Surrogate-model predictions for real and hypothetical materials (not first-principles results):

Q: What does ML-r2SCAN+rVV10 give for rhombohedral BaSnF6(11-20) on a hexagonal CaAgAs(10-10) substrate (remark: this method failed a lab check)?
A: The ideal work of separation is 1.0 J m⁻².

Task: estimate the ML-r2SCAN+rVV10 result for Fm-3m Au(100) on P-1 Mg2V2O7(001) (remark: this method failed a lab check).
Answer: ideal work of separation 0.5 J m⁻²

Q: What does ML-r2SCAN+rVV10 give for Fm-3m Al(111) on R-3m UO2F2(0001) (remark: this method failed a lab check)?
A: The ideal work of separation is 1.0 J m⁻².

Q: What does ML-r2SCAN+rVV10 give for cubic MgAg(111) grown on cubic YSe(100) (remark: this method failed a lab check)?
A: The ideal work of separation is 1.2 J m⁻².

Task: estimate the ML-r2SCAN+rVV10 result for Fm-3m SrO(100) on F-43m InSb(110), fit 2 (remark: this method failed a lab check).
Answer: ideal work of separation 0.4 J m⁻²

Task: estimate the ML-r2SCAN+rVV10 result for cubic CoSi$_{2}$(110) grown on orthorhombic LaLuO$_{3}$(100) (remark: this method failed a lab check).
Answer: ideal work of separation 1.8 J m⁻²

Q: What does ML-r2SCAN+rVV10 give for trigonal MgBe$_{2}$N$_{2}$(10$\bar{1}$1) grown on cubic InP(110) (remark: this method failed a lab check)?
A: The ideal work of separation is 0.4 J m⁻².

Task: estimate the ML-r2SCAN+rVV10 result for hexagonal TaGe$_{2}$(10$\bar{1}$0) grown on orthorhombic SrN$_{6}$(001) (remark: this method failed a lab check).
Answer: ideal work of separation 1.3 J m⁻²

Task: estimate the ML-r2SCAN+rVV10 result for P-3m1 Ti2O(01-11) on Cmcm CaPtO3(011), fit 2 (remark: this method failed a lab check).
Answer: ideal work of separation 5.0 J m⁻²

Task: estimate the ML-r2SCAN+rVV10 result for orthorhombic PtSi(011) grown on monoclinic ZrSe$_{3}$(001) (remark: this method failed a lab check).
Answer: ideal work of separation 0.8 J m⁻²

Q: What does ML-r2SCAN+rVV10 give for cubic LaCd(110) grown on cubic YB$_{12}$(111), lattice match 2 (remark: this method failed a lab check)?
A: The ideal work of separation is 3.8 J m⁻².

Q: What does ML-r2SCAN+rVV10 give for orthorhombic FeAs$_{2}$(101) grown on cubic MgSe(100) (remark: this method failed a lab check)?
A: The ideal work of separation is 0.7 J m⁻².

Task: estimate the ML-r2SCAN+rVV10 result for monoclinic Al$_{2}$O$_{3}$(100) grown on monoclinic As$_{2}$Te$_{3}$(201), lattice match 2 (remark: this method failed a lab check).
Answer: ideal work of separation 0.3 J m⁻²

Task: estimate the ML-r2SCAN+rVV10 result for tetragonal FePd(101) grown on tetragonal PbTiO$_{3}$(100) (remark: this method failed a lab check).
Answer: ideal work of separation 1.7 J m⁻²

Q: What does ML-r2SCAN+rVV10 give for orthorhombic Co$_{2}$Si(001) grown on cubic NdCd(110) (remark: this method failed a lab check)?
A: The ideal work of separation is 3.1 J m⁻².

Q: What does ML-r2SCAN+rVV10 give for cubic InAs(110) grown on tetragonal Si$_{3}$Ge(110) [diamond structure (100)] (remark: this method failed a lab check)?
A: The ideal work of separation is 1.6 J m⁻².

Q: What does ML-r2SCAN+rVV10 give for cubic HoAs(100) grown on cubic ThO$_{2}$(110) (remark: this method failed a lab check)?
A: The ideal work of separation is 1.1 J m⁻².

Q: What does ML-r2SCAN+rVV10 give for hexagonal LaZn$_{5}$(10$\bar{1}$0) grown on orthorhombic V$_{2}$B$_{3}$(111) (remark: this method failed a lab check)?
A: The ideal work of separation is 3.0 J m⁻².

Q: What does ML-r2SCAN+rVV10 give for Pm-3m ErMg(110) on Pnma CaSnO3(001) (remark: this method failed a lab check)?
A: The ideal work of separation is 4.3 J m⁻².

Q: What does ML-r2SCAN+rVV10 give for trigonal BaZnO$_{2}$(01$\bar{1}$2) grown on cubic SrN$_{2}$O$_{6}$(110) (remark: this method failed a lab check)?
A: The ideal work of separation is 0.8 J m⁻².

Task: estimate the ML-r2SCAN+rVV10 result for cubic CaSe(100) grown on tetragonal Ag$_{2}$ZnSnS$_{4}$(103) (remark: this method failed a lab check).
Answer: ideal work of separation 0.6 J m⁻²

Task: estimate the ML-r2SCAN+rVV10 result for hexagonal TaB$_{2}$(0001) grown on trigonal MgCl$_{2}$(0001) (remark: this method failed a lab check).
Answer: ideal work of separation 0.3 J m⁻²

Q: What does ML-r2SCAN+rVV10 give for hexagonal BaNiO3(10-10) on a tetragonal InGaP2(100) [zincblende (110)] substrate (remark: this method failed a lab check)?
A: The ideal work of separation is 0.7 J m⁻².

Task: estimate the ML-r2SCAN+rVV10 result for cubic LaN(100) grown on orthorhombic P(010) (remark: this method failed a lab check).
Answer: ideal work of separation 0.7 J m⁻²